# A fitted model's guesses for known or invented materials (not first-principles results)

ML-DFT-r2SCAN run on monoclinic DyMoO4F (P2_1/c) finished: hole DOS mass mdh = 5.6 m_0
ML-r²SCAN+U run on monoclinic Na2SrNiV2O8 (Pc) finished: hole DOS mass mdh = 7.3 m_0
ML-r²SCAN+rVV10 run on tetragonal Cs2AgPtCl5 (P4/mmm) finished: hole DOS mass mdh = 2.16 m_0
ML-DFT-r2SCAN run on LiTlF3 (P21/c) finished: hole DOS mass mdh = 6.6 m_0
ML-r²SCAN+rVV10 run on orthorhombic Ca6I5Cl7 (Amm2) finished: hole DOS mass mdh = 2.61 m_0
ML-r²SCAN+U run on monoclinic Ca3CoAsO6 (C2/c) finished: hole DOS mass mdh = 7.0 m_0
ML-DFT-r2SCAN run on PbAsO2Cl (P212121) finished: hole DOS mass mdh = 4.7 m_0
ML-r²SCAN+rVV10 run on monoclinic C10H8Br2N2Pd (C2/c) finished: hole DOS mass mdh = 10.9 m_0
ML-DFT-r2SCAN run on monoclinic NaH2As3O9 (P2_1/c) finished: hole DOS mass mdh = 13.5 m_0
ML-r²SCAN+rVV10 run on GaSiAsO5 (C2/c) finished: hole DOS mass mdh = 4.5 m_0
ML-r²SCAN+rVV10 run on hexagonal BiSCl (P6_3mc) finished: hole DOS mass mdh = 3.00 m_0
ML-r²SCAN+U run on ZnNiF5 (P21/c) finished: hole DOS mass mdh = 6.9 m_0
ML-DFT-r2SCAN run on FrF5 (C2/c) finished: hole DOS mass mdh = 11.9 m_0
ML-DFT-r2SCAN run on triclinic SnYMnS4 (P-1) finished: hole DOS mass mdh = 1.63 m_0
ML-DFT-r2SCAN run on orthorhombic Ba3O2Te (Pmmn) finished: hole DOS mass mdh = 2.05 m_0
ML-r²SCAN+rVV10 run on orthorhombic C4H4N2S2 (Amm2) finished: hole DOS mass mdh = 3.46 m_0
ML-r²SCAN+rVV10 run on V2PH24C15O6 (P3m1) finished: hole DOS mass mdh = 12.6 m_0
ML-r²SCAN+rVV10 run on monoclinic SrCaMgCl6 (C2/c) finished: hole DOS mass mdh = 8.2 m_0
ML-r²SCAN+rVV10 run on BaNa2Br4 (I-42d) finished: hole DOS mass mdh = 5.3 m_0
ML-r²SCAN+rVV10 run on orthorhombic K4Cu2BiSb (Amm2) finished: hole DOS mass mdh = 3.87 m_0
ML-r²SCAN+U run on rhombohedral Rb5PuFeSe2O13 (R3m) finished: hole DOS mass mdh = 14.6 m_0
ML-DFT-r2SCAN run on monoclinic KTl3F6 (P2_1/c) finished: hole DOS mass mdh = 7.1 m_0
ML-DFT-r2SCAN run on monoclinic CsRbZrS3 (C2/c) finished: hole DOS mass mdh = 2.92 m_0
ML-r²SCAN+rVV10 run on monoclinic Tl2CaNpS4 (P2/m) finished: hole DOS mass mdh = 0.70 m_0